Compound, Symmetry, Case, Method, Remark, Ionization energy [eV]
gallium molybdate, #60, "(100) surface, from the bulk band edges", ML-r2SCAN, -, 8.9
Fe₂K₆O₅, #8, "(100) surface, from the bulk band edges", ML-HSE06, -, 2.3
perovskite NdO₃Ti, -, "(120) surface, from the bulk band edges", ML-r²SCAN+U, 4f levels left out, 3.2
CaCd₇Te₈, #216, "(110) surface, from the bulk band edges", ML-r²SCAN+rVV10, -, 5.6
Ga₂Sb₄Sr₃, #15, "(001) surface, from the bulk band edges", ML-r²SCAN+rVV10, -, 3.6
BrNdS, #59, "(001) surface, from the bulk band edges", ML-r²SCAN+rVV10, 4f levels left out, 7.1
BaLa2Ta2N6, I4/mmm, "(101) surface, from the bulk band edges", ML-r2SCAN, -, 3.3
Cu₂O₅SiZn, #12, "(111̄) surface, from the bulk band edges", ML-r²SCAN+U, -, 6.4
Mg₂O₉S₃Sb₃Ta, #1, "(010) surface, from the bulk band edges", ML-HSE06, -, 6.8
BiMgS₄Si, #126, "(210) surface, from the bulk band edges", ML-HSE06, -, 6.6
MgB2O3F2, P31m, "(0001) surface, from the bulk band edges", ML-r2SCAN, -, 9.6
CsGa2Ni2O7, P63/mmc, "(11-20) surface, from the bulk band edges", ML-HSE06, -, 6.7
magnesium cyanamide, #166, "(101̄4) surface, from the bulk band edges", ML-r2SCAN, -, 5.8
IMoO₄Pr, #2, "(100) surface, from the bulk band edges", ML-r2SCAN, 4f levels left out, 6.8
Y2Be2GeO7, P-421m, "(201) surface, from the bulk band edges", ML-HSE06, -, 7.6
F₆HgRb₂Zn, #225, "(110) surface, from the bulk band edges", ML-HSE06, -, 8.1
MnPa2MoO8, I-4m2, "(101) surface, from the bulk band edges", ML-r²SCAN+U, -, 5.3
AlFeO₃, #12, "(010) surface, from the bulk band edges", ML-HSE06, -, 7.5
PrEuTiO4, Pccn, "(010) surface, from the bulk band edges", ML-r²SCAN+U, 4f levels left out, 2.1
ScSiF6, R-3, "(10-11) surface, from the bulk band edges", ML-HSE06, -, 6.8
As3ScN4, P2/c, "(11-1) surface, from the bulk band edges", ML-HSE06, -, 5.5
Lu3NbO7, P-1, "(-112) surface, from the bulk band edges", ML-HSE06, -, 7.5
calcium orthovanadate, #64, "(311) surface, from the bulk band edges", ML-r2SCAN, -, 7.3
BaHf₄O₂₄P₆, #148, "(011̄2) surface, from the bulk band edges", ML-HSE06, -, 9.1
Cu₈O₁₄V₂Zn, #63, "(001) surface, from the bulk band edges", ML-r2SCAN, -, 6.0
orthorhombic gadolinium chromite, -, "(100) surface, from the bulk band edges", ML-HSE06, -, 6.4
BaSr6O(SbO4)4, R-3m, "(11-20) surface, from the bulk band edges", ML-HSE06, -, 5.0
Bi₁₂O₂₀Pb, #197, "(110) surface, from the bulk band edges", ML-r2SCAN, -, 5.6
Sr2Ge, Pnma, "(100) surface, from the bulk band edges", ML-HSE06, -, 2.3
ScSe₅, #2, "(102) surface, from the bulk band edges", ML-r²SCAN+rVV10, -, 5.6
Mg4CdSe5, Cmc21, "(100) surface, from the bulk band edges", ML-HSE06, -, 6.8
Cd₃STe₂, #36, "(100) surface, from the bulk band edges", ML-HSE06, -, 6.0